Neural-network predictions for real and hypothetical materials

Within ML-DFT (r2SCAN), Li2Pd3Ag4 (C2/m, No. 12) is found to have an interconnect figure of merit ρλ of 14.0 ×10⁻¹⁶ Ω m². Within ML-HSE06 with spin–orbit coupling, the CdTe0.1875S0.8125–In0.0625Ga0.9375As0.125Sb0.875 heterointerface, pseudomorphic on InP(001) is found to have an estimated energy gap of the first layer of 1.50 eV.